Machine-learning estimates, not calculations

monoclinic Sr2B2O5 (001) covered by trigonal Pr2O2S (01-11) by ML-r2SCAN+rVV10 => work of separation 0.9 J/m²
antifluorite Na2O (110) covered by cubic TiC (100) by ML-r2SCAN+rVV10 (remark: this method failed a lab check: work of separation) => work of separation 0.9 J/m²
P-6m2 WC(10-11) on C2/m Pt3Si(11-1) by ML-r2SCAN+rVV10 => work of separation 4.3 J/m²
R-3m Bi4Se3(0001) on P-3m1 Sb2Te(0001) by ML-r2SCAN+rVV10 => work of separation 0.5 J/m²